These calculated values have been blurred a little, so none is exact

{"compound": "HfO2", "space_group": "Pca21", "system": "Al on Hf's site next to Sr on Hf's site", "method": "approximate HSE06", "remark": "the host may rearrange around Al_Hf–Sr_Hf(+3); the host may rearrange around Al_Hf–Sr_Hf(0)", "(0/3+) thermodynamic transition level below the conduction band edge [eV]": 5.59}